Surrogate-model predictions

monoclinic HfO2 (P21/c), 1NN complex of one Sn atom in place of a host Hf atom with N substituting for O by estimated HSE06 => complex binding energy, N_O(+3) + Sn_Hf(0) → N_O–Sn_Hf(+3) 0.59 eV
4H-SiC, 1NN complex of the As_Si substitutional defect with a single Fe interstitial by estimated HSE06 => binding energy (positive if they attract) (As_Si(+1) + Fe_i(0) + e⁻ → As_Si–Fe_i(0)) 0.13 eV
wurtzite GaN, complex of Ba substituting for Ga and O substituting for N at nearest-neighbour separation by ML-estimated HSE06 => binding energy of the complex formed via Ba_Ga(-1) + O_N(+1) → Ba_Ga–O_N(0) 1.37 eV
β-Si3N4, B in place of one Si atom paired with a Si vacancy by ML-predicted HSE06 (remark: shallow levels aren't counted) => E(-2/-3) − E_VBM 2.41 eV
alpha-Al2O3 (R-3c), nearest-neighbour pair of Te occupying one O site and Nb substituting for Al by surrogate HSE06 => binding energy associated with Nb_Al(+2) + Te_O(+3) → Nb_Al–Te_O(+5) -1.19 eV
SnO2, Be(Sn) diffusing via V(Sn) [-6], rutile by surrogate r2SCAN => migration energy 1.8 eV
HfZrO4 (Pc), Ti on Zr's site next to interstitial H, an ordered alloy by surrogate HSE06 => binding energy associated with Ti_Zr(-1) + H_i(+1) → Ti_Zr–H_i(0) 0.47 eV
Cu2O (Pn-3m), nearest-neighbor pair of a sodium atom occupying a copper site and a F_O substitution by ML-estimated HSE06 => binding energy (positive if they attract) (F_O(0) + Na_Cu(0) → F_O–Na_Cu(0)) 0.47 eV
β-Ga2O3, -1 state of Sb on interstitial sites by surrogate HSE06 => migration energy 0.54 eV
zinc-blende GaAs, Te on As's site next to interstitial Fe by ML-estimated HSE06 => pair binding energy (Te_As(+1) + Fe_i(0) → Te_As–Fe_i(+1)) 0.05 eV
bulk hexagonal BN, interstitial C directly beside Ni at an interstitial site by ML-HSE06 (remark: shallow levels aren't counted) => 0/-1 level below the conduction band minimum 1.71 eV
GaSb (F-43m), vacancy-mediated Re diffusion, zinc-blende, on Ga's site, paired with a vacancy of Ga, charge 0 by ML-HSE06 => kinetic barrier to long-range diffusion 1.91 eV
diamond cubic Si, defect pair of a Cl substitutional and vanadium in an interstitial position by ML-predicted hybrid DFT (HSE06) (remark: shallow levels aren't counted) => (+1/0) donor level above the valence band 0.67 eV
wurtzite ZnO, complex of a K_i interstitial and a Zn interstitial by ML-estimated HSE06 => binding energy (positive if they attract) (between neutral defects) -0.39 eV
rhombohedral LaAlO3 (R-3c), single H interstitial in the first coordination shell of one Sn atom in place of a host La atom by estimated HSE06 => binding energy (positive if they attract) (between neutral defects) 2.8 eV
tetragonal ZrO2, interstitial Cr atoms, q = +1 by ML-estimated r2SCAN => activation energy for migration 2.12 eV